compound	method	remark	work of separation (WoS) [J/m²]
monoclinic TaSe3 (10-1)/L12 CuAu3 (110) stack	ML-r2SCAN+rVV10	this method failed a lab check	0.99
cubic SrTiO3 (100)/orthorhombic YF3 (111) stack	ML-r2SCAN+rVV10	this method failed a lab check	1.30